Estimates for ideal, clean interfaces

* P63/mmc Co(0001) on Fm-3m Ag(111): estimated r2SCAN+rVV10 work of separation per unit area 2.63 J/m²
* iron platinum (100) on top of gallium arsenide (100): estimated r2SCAN+rVV10 (remark: this method failed a lab check: work of separation) work of separation per unit area 2.55 J/m²
* Fm-3m Ir(111) on Fm-3m ErAs(100): estimated r2SCAN+rVV10 work of separation per unit area 2.93 J/m²
* vanadium diboride (10-11) on top of gold(110): estimated r2SCAN+rVV10 work of separation per unit area 2.6 J/m²
* osmium(0001)/scheelite-structured calcium molybdate (001): estimated r2SCAN+rVV10 (remark: this method failed a lab check: a work of adhesion's change between two substrates) interface separation energy 0.95 J/m²
* Cmcm AgCuS(100) on Pmn21 Ag3AsS4(010): estimated r2SCAN+rVV10 work of separation per unit area 0.6 J/m²
* niobium monoboride (111) on top of cubic cadmium selenide (110): estimated r2SCAN+rVV10 (remark: this method failed a lab check: work of separation) work of separation per unit area 1.48 J/m²
* P-31c Ti6O(0001) on R-3m Bi3Se4(0001): estimated r2SCAN+rVV10 work of separation per unit area 3.22 J/m²